# Estimates from a network trained on simulations for possibly hypothetical materials (not simulated directly)

When Ba3LaMnSe5 (R3m) is calculated with ML-r²SCAN, the G is 22 GPa.
When a dilute Mo dopant in body-centered tetragonal indium is calculated with ML-r²SCAN, the solution energy relative to the elemental solute is 2.1 eV.
We ran ML-r²SCAN+rVV10 on glassy Pb₀.₅₉Ge₀.₄₁O₀.₂₃₄N₀.₇₈₄ (remark: a learned potential made the glass) and found that its ΔE_f is -0.5 eV atom⁻¹.
We ran ML-r²SCAN+rVV10 on the (0001) surface of Sc6SeS5 (P-3m1) and found that its work function Φ is 4.6 eV.
We ran ML-r²SCAN+U on LaSc11W12O48 (P2/m) and found that its G is 91 GPa.
When a (010) slab of K2NaFeO3 (P-1) (from the bulk band edges) is calculated with ML-HSE, the VBM depth below vacuum is 3.7 eV.
When AuGaTe2 (P42/mbc) is calculated with ML-r²SCAN, the E_form is -0.2 eV atom⁻¹.
When a (001) slab of LiGe3N4 (Pbca) is calculated with ML-r²SCAN, the surface formation energy is 1.5 J m⁻².
When the Zn0.25Mg0.75Se0.75Te0.25/Al0.4375Ga0.5625As0.0625Sb0.9375 heterojunction, strained to GaSb (001) is calculated with ML-HSE06+SOC (remark: this method failed a lab check), the conduction band offset E_c(Al0.4375Ga0.5625As0.0625Sb0.9375) − E_c(Zn0.25Mg0.75Se0.75Te0.25) is 0.2 eV.
We ran ML-r²SCAN on LaPd4Au (F-43m) and found that its E_form is -0.6 eV atom⁻¹.
We ran ML-r²SCAN on Ca2Zr4P3N3 (P21/m) and found that its predicted energy gap is 0.0 eV.
When non-crystalline S-Ge-As (27 at.% Ge and 24 at.% As, balance S) is calculated with ML-r²SCAN with HSE06's shift (remark: a learned potential made the glass; this method failed a lab check), the predicted Tauc gap is 1.6 eV.
When non-crystalline silicon phosphorus magnesium oxide (Si0.57P0.22Mg0.21O1.9) is calculated with ML-r²SCAN+rVV10 (remark: a learned potential made the glass), the ΔE_f is -2.8 eV atom⁻¹.
When Pb(110)/1L SnS2 is calculated with ML-r²SCAN+rVV10, the energy per unit area to separate the interface into unrelaxed slabs is 0.5 J m⁻².
When a F substitutional on Se in Rb3GePSe7 (P-1) is calculated with ML-r²SCAN+rVV10 with HSE06 band edges (remark: further charges may be stable), the (+/0) CTL above the VBM is 1.2 eV.
We ran ML-r²SCAN+rVV10 on amorphous Si15Sb6Se79 (remark: a learned potential made the glass) and found that its Young's modulus is 13 GPa.